Compound; Space group; Theory; Remark; Result
AlGaN2(0001)–ScNi2 interface; -; ML-r2SCAN with HSE06 band edges; this method failed a lab check; p-type barrier height 2.75 eV
BaSc3Pd12; P4/mmm; ML-DFT-r2SCAN; -; reflectance at 633 nm 50.1 %
tetragonal BaSeRhAs2; I-4m2; ML-DFT-r2SCAN; -; figure of merit ρ_0λ 23.5 ×10⁻¹⁶ Ω m²
La5Rh2Sb; I4/mcm; ML-DFT-r2SCAN; -; D(E_F) 0.84 per eV per atom
orthorhombic HfZr2Rh2PdNi3; Amm2; ML-DFT-r2SCAN; -; T_vis of a 10 nm film 18.3 %
cubic Mn3VMg6; Ia-3; ML-DFT-HSE06; -; max. atomic moment 4.0 Bohr magnetons
cubic ScYZnGa; F-43m; ML-DFT-r2SCAN; -; ε″ (interband, 3 eV) 15.9
TaMnV; Imma; ML-DFT-r2SCAN; -; minimum principal-axis bare plasma energy ħω_p,min 3.12 eV
Mg3ZrAg2; P4/mmm; ML-DFT-r2SCAN; -; volume-normalized absorption cross section of a small nanosphere in water (700–1350 nm) 3.87 μm²/μm³
hexagonal LaZrScRu3; P-62m; ML-DFT-r2SCAN; -; perceptual lightness L* 79.4
hexagonal Na4Ta2Nb2S9; P-6m2; ML-DFT-r2SCAN; -; density-of-states mass m_d* for holes 1.35 mₑ
tetragonal Hf2UAl4Ga; P4/mmm; ML-DFT-r2SCAN; -; T_vis of a 10 nm film 22.1 %
tetragonal Ba7AgBi2O2; I4/mmm; ML-r2SCAN+rVV10; -; mass per unit volume 6.07 g/cm³
NiAg5Al6; Immm; ML-DFT-r2SCAN; -; E_coh with spin-orbit coupling 3.51 eV/atom
amorphous Ga1Ge24Zr75; -; ML-r2SCAN+rVV10; a learned potential made the glass; average CN 11.8
orthorhombic Ba3InGa2Sb3As3; Cmc21; ML-r2SCAN+rVV10; -; 44 component of the elastic stiffness tensor in Voigt notation 19.4 GPa